Estimated by a model fitted to DFT

According to ML-r2SCAN+rVV10, WN(0001) [P6̄m2]/CuAl(101̄) [C2/m] has a work of separation of 4.7 J/m^2. According to ML-r2SCAN+rVV10, I4/mcm Zr2Ni(110) on R-3m TlBiTe2(01-12) (remark: this method failed a lab check: work of separation) has a work of separation of 2.31 J/m^2. According to ML-r2SCAN+rVV10, MgGeO₃(111̄) [C2/c]/HgF₂(111) [Fm3̄m] has a work of separation of 1.29 J/m^2. According to ML-r2SCAN+rVV10, Nb(110) [Im3̄m]/FeGa₃(001) [P4₂/mnm] (remark: this method failed a lab check: work of separation) has a work of separation of 3.5 J/m^2.